| compound | space group | functional | estimated band gap [eV] |
|---|---|---|---|
| AlCd₂Se₄Zn | I-4 | ML-HSE06 | 0.03 |
| Cd₂HgMg₃O₁₂PbPd₂ | P-1 | ML-HSE06 | 2.29 |